Formula, Symmetry, Functional, ħω_p [eV]
Y3NiMg2Sn3, P-62m, ML-r²SCAN, 2.20